Estimates, from a fitted model

compound | ML-estimated band gap [eV]
CsEuZnTe3 | 1.5
Be3As2 | 1.3
YH6Se2NO9 (No. 14) | 4.6
K1.4Rb0.6Na3SiP3 | 1.9
Sn0.92Pb0.08Br2 | 3.2
Sc1.8In0.2O3 | 5.7
HoSbPt | 0.16
KNa2P (No. 59) | 1.3
PrTaSiO6 | 4.5
TlAlS2 | 2.7
LiLaO2 | 5.3
Ga1.95Cu0.05S2.9 | 2.8
Eu1.7385Ni0.0915Ta15O32 | 0.27
CsSbSe3 | 1.6
BaCd1.8Be0.2As2 | 0.65
Cd0.2Ga0.8Sb0.89Te0.11 | 0.66